ML estimates for real and hypothetical materials:

Calculations on Rb₂Mg₃Ni₃PdF₁₈ (P1̄, triclinic) with ML-r2SCAN+U yield an electron effective mass of 13.3 m₀.